# Predictions of a model fitted to DFT (not first-principles results)

Y12Bi3NbO28 (space group C2/m) by ML-r²SCAN => bulk elastic modulus 149 GPa
Ba<sub>3</sub>PbO<sub>6</sub> (space group No. 148) by ML-r²SCAN => bulk elastic modulus 74 GPa
MnTi<sub>4</sub>Co<sub>5</sub> (space group No. 123) by ML-r²SCAN => bulk elastic modulus 168 GPa
YNa<sub>2</sub>O<sub>4</sub> (space group No. 15) by ML-r2SCAN+U+rVV10 => bulk elastic modulus 75 GPa
ordered Sr<sub>0.25</sub>Ca<sub>0.75</sub>Si<sub>2</sub> (space group No. 99) by ML-r²SCAN => bulk elastic modulus 59 GPa
Co<sub>13</sub>Ga<sub>12</sub>Al<sub>16</sub> (space group No. 221) by ML-r²SCAN => bulk elastic modulus 138 GPa
Ba<sub>12</sub>Mg<sub>2</sub>In<sub>3</sub>Ag (space group No. 12) by ML-r²SCAN => bulk elastic modulus 14 GPa
NdMgCo4Cu4Pt16 (space group I4/mmm, No. 139) by ML-r²SCAN => bulk elastic modulus 209 GPa
Mn<sub>3</sub>Nb<sub>4</sub>Ir<sub>2</sub>Ru<sub>3</sub> (space group No. 12) by ML-r²SCAN => bulk elastic modulus 220 GPa
Cu<sub>3</sub>Co<sub>9</sub>O<sub>16</sub> (space group No. 6) by ML-r2SCAN+U => bulk elastic modulus 201 GPa
Rb<sub>2</sub>La<sub>4</sub>Zr<sub>3</sub>Bi<sub>2</sub>Te<sub>7</sub> (space group No. 115) by ML-PBEsol => bulk elastic modulus 45 GPa
Cs<sub>2</sub>KPu<sub>3</sub>O<sub>12</sub> (space group No. 166) by ML-r2SCAN+U => bulk elastic modulus 46 GPa
Ba<sub>4</sub>U<sub>2</sub>Ni<sub>5</sub>S<sub>13</sub> (space group No. 29) by ML-r2SCAN+rVV10 => bulk elastic modulus 58 GPa
LiDy<sub>6</sub>S<sub>8</sub> (space group No. 12) by ML-r2SCAN+rVV10 => bulk elastic modulus 81 GPa
Hf<sub>16</sub>SiSn<sub>8</sub>C<sub>7</sub> (space group No. 69) by ML-r2SCAN+rVV10 => bulk elastic modulus 138 GPa
TaMn<sub>3</sub> (space group No. 139) by ML-r²SCAN => bulk elastic modulus 108 GPa
ZnSmAlO<sub>4</sub> (space group No. 99) by ML-r²SCAN => bulk elastic modulus 187 GPa
IrPt6AuSi4 (space group P-43m) by ML-r²SCAN => bulk elastic modulus 224 GPa
Lu<sub>2</sub>PoBi<sub>8</sub>Se<sub>2</sub>S<sub>12</sub> (space group No. 11) by ML-r2SCAN+rVV10 => bulk elastic modulus 41 GPa
ZnAs14Pd (space group Cm) by ML-r²SCAN => bulk elastic modulus 35 GPa
Ca3AsCl3 (space group I4132) by ML-r2SCAN+rVV10 => bulk elastic modulus 32 GPa
Mn3FeRh6 (space group Cm) by ML-r²SCAN => bulk elastic modulus 191 GPa
Ti2CrGa (space group P4/mmm) by ML-r²SCAN => bulk elastic modulus 142 GPa
LuHfN<sub>2</sub> (space group No. 166) by ML-PBEsol => bulk elastic modulus 239 GPa